# A fitted model's guesses for real and hypothetical materials

Na₃LaU₂Te₆ (P2₁)
functional: ML-r²SCAN+rVV10
me*: 0.58 m₀

AlGa₃Co₄Te₄O₂₄ (P2₁)
functional: ML-r²SCAN+U
me*: 4.6 m₀

Ca₂NiRh₆O₁₂ (P1)
functional: ML-r2SCAN
me*: 2.59 m₀

Zn₃In₂F₈ (C2/m)
functional: ML-r²SCAN+rVV10
me*: 0.75 m₀

RbMgBr₃ (P6₃/mmc)
functional: ML-r²SCAN+rVV10
me*: 0.32 m₀

Ba₄Co₄Bi₂P₂O₁₇ (P4̄n2)
functional: ML-r²SCAN+U
me*: 1.34 m₀

Sc2Se2ICl (Pmm2)
functional: ML-r²SCAN+rVV10
me*: 1.43 m₀

Fr₂Cs₂TcBF₁₂ (P1)
functional: ML-r2SCAN
me*: 35 m₀

Ca₂HfMoO₆ (P2₁/c)
functional: ML-r²SCAN+U
me*: 2.00 m₀

CaTaSbO₆ (Pna2₁)
functional: ML-r2SCAN
me*: 0.90 m₀

RbAuTe₂ (P4/mbm)
functional: ML-r²SCAN+rVV10
me*: 0.52 m₀

NbCrO(PO4)2 (Pnma)
functional: ML-r²SCAN+U
me*: 3.4 m₀